Room-temperature ML-estimated direct gap of (ZrF3NF3)3Bi2I9: 4.5 electron-volts

K2Ga2SeS3 (ML-estimated direct gap: 3.75 electronvolts)